{"formula": "K2SiTeO6", "sg": "P1, triclinic", "case": "(100) slab, from the bulk band edges", "xc": "ML-r2SCAN+rVV10", "ionization energy [eV]": 5.12}
{"formula": "iridium rhodium germanide (Ir3Rh4Ge)", "sg": "R-3m, rhombohedral", "case": "(10-14) slab", "xc": "ML-r2SCAN meta-GGA", "work function [eV]": 4.98}